Task: estimate the ML-RPBE result for the (31-1) surface of Ta<sub>2</sub>Os<sub>2</sub>N<sub>3</sub> (tantalum osmium nitride) (space group C2/m, no. 12).
Answer: DFT (RPBE) adsorption energy for N* -0.53 eV

Task: estimate the ML model of the study of adsorption in HSE06+D4 (starting from r²SCAN's structures) result for the (20-21) surface of GdZnSi (gadolinium zinc silicide) (space group P-6m2, no. 187).
Answer: adsorption energy of sulfur from HSE06 with the D4 dispersion correction -2.81 eV

Task: estimate the ML-RPBE result for the (013) surface of Pt3SnCd5 (space group P2/m).
Answer: CO adsorption energy (RPBE) -0.95 eV

Q: What does ML-DFT (r2SCAN) give for intermetallic WPt<sub>8</sub> (301) (space group I4/mmm, no. 139)?
A: The r²SCAN adsorption energy of F is -0.82 eV.